Rough figures, taken from calculations and perturbed at random.

The approximate DFT-r2SCAN functional places the free energy change per solute atom on segregation from the bulk to grain boundaries for Os solute in Ag at 450 K at 0.0 eV.
For the segregation energy from bulk Ge of substitutional N on Ge or Si sites at the Ge/Si(110) interface (incorporated dose: 1.59x10^14 at/cm2) (remark: another sort of site lies lower), approximate DFT-r2SCAN yields -0.64 eV.
With exchange and correlation described by approximate DFT-HSE06, the E_bind for n-type limit, E_F = E_c (positive if bound) for Sn on Hf's site next to interstitial O in monoclinic HfO2 (P21/c) (remark: the host may rearrange around Sn_Hf–O_i(-4)) is about 0.07 eV.
Estimated segregation energy from bulk Si for substitutional B on Ge or Si sites at the Ge/Si(111) interface (incorporated dose: 1.95x10^14 at/cm2) (approximate DFT-r2SCAN): about -0.48 eV.
Using approximate DFT-r2SCAN, we find that the work per unit area to separate the interface without relaxation for a-ZrO2 covered by Ni3Co (remark: a learned potential made the glass) is about 1.13 J/m^2.
Estimated n-type SBH for the orthorhombic perovskite-type NaTaO3(120)–Au(001) interface (approximate r2SCAN+rVV10 with HSE06 band edges): about 0.69 eV.
The table lists the approximate r2SCAN with HSE06 band edges n-type SBH for the TiSi2/Si(001) interface, with Ga segregation (remark: this method failed its lab check) as about -0.07 eV.
If approximate r2SCAN with HSE06 band edges is used for the Y5Sn3/β-Ga2O3(-201) interface (remark: this method failed its lab check), the resulting p-type SBH is 4.50 eV.
Our approximate DFT-r2SCAN estimate of the segregation energy from bulk GaAs for C in place of As at the interface of AlAs on GaAs(001) (1.56×10¹⁴ per cm²) is about -0.47 eV.
The approximate DFT-HSE06 E_bind for neutral pair from neutral constituents (positive if bound) for C on O's site next to Mg on In's site in bixbyite In2O3 (Ia-3) (remark: C_O–Mg_In(+3) has rearranged away from the named sites) is about 3.81 eV.
In the case of a PtO2(110)/CuCl(110) stack, the valence-band offset (PtO2 minus CuCl) from approximate r2SCAN+rVV10 with HSE06 band edges is about -0.12 eV.
Applied to Sb in place of As or P at the interface of In0.5Ga0.5P on GaAs(001) (1.56×10¹⁴ per cm²), approximate DFT-HSE06 gives the solute energy within In0.5Ga0.5P referenced to that within GaAs as about 0.04 eV.
With exchange and correlation described by approximate DFT-r2SCAN, the solute energy within In0.25Ga0.75N referenced to that within GaN for H_i at the In0.25Ga0.75N/GaN(0001) heterointerface (incorporated dose: 2.85x10^14 at/cm2) is -0.48 eV.
